# Surrogate-model predictions

* Mg2NF (001)/Sr2Nb2O7 (010) junction: ML-r2SCAN+rVV10 with HSE06 band edges valence band offset of Mg2NF with respect to Sr2Nb2O7 2.77 eV